Estimated by a model fitted to DFT

Compound	Method	Remark	Work of separation [J/m^2]
Ti$_5$Te$_4$(100) (I4/m)/TaN(11-20) (P-6m2) interface	surrogate r2SCAN+rVV10	-	1.56
Ni$_2$Si(100) (Pnma)/MgTe$_2$O$_5$(010) (Pbcn) interface	surrogate r2SCAN+rVV10	this method failed a lab check: work of separation	1.18
YbHg(110) (Pm-3m)/V$_3$B$_4$(110) (Immm) interface	surrogate r2SCAN+rVV10	-	2.57
AlN(10-10) (P6$_3$mc)/Si$_2$N$_2$O(110) (Cmc2$_1$) interface	surrogate r2SCAN+rVV10	-	1.86
Cu(110) (Fm-3m)/InNbO$_4$(010) (P2/c) interface	surrogate r2SCAN+rVV10	this method failed a lab check: work of separation	1.39
TiAlN$_2$(001) (P4/mmm) [rock salt (100)]/ScPt$_3$(100) (Pm-3m) interface	surrogate r2SCAN+rVV10	-	4.01
Ba$_2$ZnSb$_2$(010) (Ibam)/ZnAl$_2$S$_4$(100) (Fd-3m) interface	surrogate r2SCAN+rVV10	-	0.84
Cd(0001) on La2SiO5(−101) (X1 oxyorthosilicate structure)	surrogate r2SCAN+rVV10	this method failed a lab check: a work of adhesion's change between two substrates	0.54
WN(10-12) (P-6m2)/ZnO(11-20) (P6$_3$mc) interface	surrogate r2SCAN+rVV10	this method failed a lab check: work of separation	2.75
RbSmO$_2$(10-11) (R-3m)/Sr$_4$As$_2$O(001) (I4/mmm) interface	surrogate r2SCAN+rVV10	-	0.33
film of Rh(111) on α-MoB-structured MoB(110)	surrogate r2SCAN+rVV10	this method has passed no lab check, and failed one on pairs that react	4.65
Rb$_2$PtC$_2$(10-10) (P-3m1)/GaN(10-10) (P6$_3$mc) interface	surrogate r2SCAN+rVV10	-	0.57
LaN(100) (Fm-3m)/BaTe$_3$(001) (P-42$_1$m) interface	surrogate r2SCAN+rVV10	-	0.77
P63/mmc Re(0001) on Pm-3m ScPt(111)	surrogate r2SCAN+rVV10	-	3.44
I-42d MgSiAs2(001) on I-4 Cu2ZnGeTe4(001)	surrogate r2SCAN+rVV10	-	1.06
PtGeSe(010) (Pca2$_1$)/PbClF(001) (P4/nmm) interface	surrogate r2SCAN+rVV10	-	0.46
Na(100) (Im-3m)/TiN(100) (Fm-3m) interface	surrogate r2SCAN+rVV10	-	0.57
K2PtCl4(001) (P4/mmm) on top of BaSiF6(10-10) (R-3m)	surrogate r2SCAN+rVV10	-	0.46
MgBr$_2$(0001) (P-3m1)/LaCuOS(001) (P4/nmm) interface	surrogate r2SCAN+rVV10	-	0.33
Co$_2$MnAl(111) (Fm-3m)/Sr$_2$Ge(100) (Pnma) interface	surrogate r2SCAN+rVV10	this method failed a lab check: work of separation	1.87
Fm-3m Co2MnGe(110) on Fm-3m AcH2(111)	surrogate r2SCAN+rVV10	-	2.07
Co$_2$MnSn(110) (Fm-3m)/Nb$_2$Se(001) (C2/m) interface	surrogate r2SCAN+rVV10	-	1.87
KHgF$_3$(100) (Pm-3m)/CuPN$_2$(101) (I-42d) interface	surrogate r2SCAN+rVV10	-	2
TaN(100) (Fm-3m)/Co$_2$Al$_9$(101) (P2$_1$/c) interface	surrogate r2SCAN+rVV10	-	2.52
CaGa$_4$O$_7$(100) (C2/c)/Na$_2$PtO$_2$(011) (Immm) interface	surrogate r2SCAN+rVV10	-	1.28
CaCrO$_4$(101) (I4$_1$/amd)/RbDyO$_2$(0001) (R-3m) interface	surrogate r2SCAN+rVV10	-	0.52
Pm-3m LiTl(110) on Pnma SrZnO2(001)	surrogate r2SCAN+rVV10	this method failed a lab check: work of separation	1.34
P4/mmm CuAu(110) on I4/mmm PbF4(001)	surrogate r2SCAN+rVV10	this method failed a lab check: work of separation	1.69
ZrAl$_3$(001) (I4/mmm)/MgSb$_2$O$_6$(001) (P4$_2$/mnm) interface	surrogate r2SCAN+rVV10	this method failed a lab check: work of separation	4.45
Ti$_2$AlC(0001) (P6$_3$/mmc)/Cr$_3$Si(100) (Pm-3n) interface	surrogate r2SCAN+rVV10	-	4.75
film of Li(110) on rhombohedral perovskite-structured LaAlO$_3$(10−10)	surrogate r2SCAN+rVV10	this method failed a lab check: a work of adhesion's change between two substrates	1.22
TiAl$_3$(112) (I4/mmm)/Nb$_5$Te$_4$(110) (I4/m) interface	surrogate r2SCAN+rVV10	-	1.54